RuRhAl4 (P4/mmm) / ML-DFT (r2SCAN) / predicted bandgap: 0.0 eV